Machine-learning estimates, not calculations

Formula  Space group  System  Method  Remark  Result
tetragonal stannic oxide  P42/mnm, #136  V_Sn-mediated As_Sn diffusion, rutile, -3 charge state  ML-estimated HSE06  -  migration barrier 2.9 eV
monoclinic zirconium oxide  -  B_Zr-Fe_i  estimated HSE06  -  binding energy (positive if they attract) (B_Zr(-1) + Fe_i(+2) → B_Zr–Fe_i(+1)) 2 eV
zinc(II) oxide  -  Br_O-Cd_Zn  ML-estimated HSE06  -  binding energy (positive if they attract) (Br_O(+1) + Cd_Zn(0) → Br_O–Cd_Zn(+1)) 0 eV
indium(III) phosphide  -  Al_In-Si_P  ML-predicted HSE06  -  binding energy (positive if they attract) (Al_In(0) + Si_P(-1) → Al_In–Si_P(-1)) -0.01 eV
alpha-aluminium oxide  R-3c, #167  Cd_Al-Ni_i  estimated HSE06  -  binding energy (positive if they attract) (Cd_Al(-1) + Ni_i(+2) → Cd_Al–Ni_i(+1)) 1.2 eV
monoclinic gallia  -  Y_Ga-Zr_Ga  ML-HSE06  -  binding energy (positive if they attract) (between neutral defects) 0.07 eV
4H-carborundum  P63mc, #186  S_Si-Na_i  estimated HSE06  shallow levels aren't counted  transition level above valence band (+2/+1) 1.49 eV
rutile TiO2  P42/mnm  N on O's site next to Zn on Ti's site  estimated HSE06  shallow levels aren't counted  transition level below conduction band (+2/-3) 1.59 eV